Estimated by a model fitted to DFT

PtSb(10-10) on SrNbO3(010) | ML-estimated r2SCAN+rVV10 | work of separation per unit area: 1.42 J m⁻²
Ir(111) on SrCaSi(001) | ML-estimated r2SCAN+rVV10 (remark: this method failed a lab check: work of separation) | work of separation per unit area: 3.31 J m⁻²